Surrogate-model predictions for real and hypothetical materials (not simulated directly):

compound  space group  theory  vibrational free energy (1000 K) [meV/atom]
C6H6Li2O6  C2/m, monoclinic  ML-r2SCAN meta-GGA  1
CaFe2O4-type BaHo2O4  -  ML-r2SCAN meta-GGA  -292
BaCa2S3  P-3m1, trigonal  ML-r2SCAN+rVV10  -375
ordered CuAlS0.5Se1.5  P4mm, tetragonal  ML-r2SCAN meta-GGA  -376
YAlVO6  P-31c  ML-r2SCAN meta-GGA  -203
AlIr2B2  I4/mmm, tetragonal  ML-r2SCAN meta-GGA  -249
ordered Cs0.4Li0.6Cl  C2/m, monoclinic  ML-r2SCAN+rVV10  -435
silver ditungstate  P-1, triclinic  ML-r2SCAN+rVV10  -276